# Neural-network predictions for real and hypothetical materials (not first-principles results)

[ML-r2SCAN] crystalline WTi–a-ZrO₂ interface (remark: a learned potential made the glass): unrelaxed Wad = 4.1 J/m²
[ML-r2SCAN+rVV10] glassy Ge₃₂In₄Ga₃Te₆₁ (remark: a learned potential made the glass): ΔEf = 0.0 eV/atom
[ML-HSE06] RbBe₂MoF₈ in R3̄: estimated VBM–CBM gap = 4.8 eV
[ML-r2SCAN] Ca₅Au₂Si in I4/mcm, (102) surface plane: work function Φ = 2.9 eV
[ML-HSE06] InY₃N₄ in P4̄3m, N-on-In antisite defect (N_In) (remark: further charges may be stable): charge-state transition level (+1/0) referenced to the VBM = 1.4 eV
[ML-r2SCAN+rVV10] Li₂BaCa₂Ge₂Te₄Se₂ in R3̄m (remark: without LO-TO splitting): highest-frequency Γ mode without LO–TO splitting = 338 1/cm
[ML-r2SCAN with HSE06 band edges] CaCu2GeS4 in I-42m, P on S's site (remark: further charges may be stable): charge-state transition level (+1/0) referenced to the VBM = 0.3 eV
[ML-r2SCAN+rVV10 with HSE06 band edges] SrCl₂ (111) grown on TaON (100): valence-band edge of the film above that of the substrate = -0.8 eV
[ML-r2SCAN+rVV10 with HSE06 band edges] Y₃Au₃Bi₄ in I4̄3d, Al substituting for Y (Al_Y), optimal growth conditions for forming the defect (remark: further charges may be stable): defect formation energy at mid-gap = 1.5 eV
[ML-r2SCAN+rVV10] bilayer CoTe2 (remark: this method failed a lab check): ideal work of separation = 0.79 J/m²
[ML-r2SCAN+U] NaMnF₅ in Pmmn: effective mass of a hole (m*h) = 8 m₀
[ML-r2SCAN] Fe on top of CdTe (001): specific interface energy γi = 3.2 J/m²
[ML-r2SCAN] largely disordered IrLa–a-SiO₂ interface (remark: a learned potential made the glass; this method failed a lab check): effective work function (EWF) = 3.0 eV
[ML-r2SCAN+rVV10] Sr₉Ce₃V₃Pd₂S₂₂ in P1̄: estimated VBM–CBM gap = 0.3 eV
[ML-r2SCAN] β-quartz-type BeF₂: formation enthalpy = -3.5 eV/atom
[ML-r2SCAN] Na₃LiMn₂Te₄ in Cmc2₁: average electron effective mass = 3 m₀